We used a machine-learned model to estimate what the named method would give for every value below; these are not calculations or measurements. Some random noise has been added.

Method: surrogate DFT-HSE06; property: E_bind (neutral pair from neutral constituents, > 0 is attractive); structure: the (Zrᵢ–As_Si) defect complex in zinc-blende Si₀.₅Ge₀.₅ (F4̄3m, No. 216, an ordered alloy); value: about 0.1 eV.
With exchange and correlation described by surrogate DFT-HSE06, the binding energy Eb (> 0 is attractive) for neutral pair from neutral constituents for Hf on Ge's site next to Li on Ge's site in diamond-cubic Ge (Fd-3m) is 2.4 eV.
The binding energy (positive if they attract) (between neutral defects) obtained with surrogate DFT-HSE06 for the Zn-Y pair (Znᵢ–Y_Ge) in Ge is 3.5 eV.
Checked the surrogate DFT-HSE06 trapping energy (energy released when the neutral cluster binds one more neutral interstitial) for the Ag interstitial trapped by a dopant-vacancy complex of composition N4V in diamond cubic silicon (#227) and got 2.2 eV.
Checked the surrogate DFT-HSE06 binding energy E_b (neutral pair from neutral constituents, positive if bound) for an Al dopant on a Ge site next to a Se dopant on a Si site in zinc blende SiGe (an ordered alloy) and got about 2.24 eV.
In the surrogate DFT-HSE06 description of a vacancy whose nearest neighbours include four As in diamond cubic Si (Fd-3m) with F at an interstitial site attached, the sequential binding energy (energy with which the preformed neutral cluster holds one further neutral interstitial) is about 0.3 eV.
We consider interstitial C next to interstitial vanadium in diamond-cubic Ge (Fd-3m), for which the surrogate DFT-HSE06 pairing energy for neutral defects (positive if bound) is 2.28 eV.
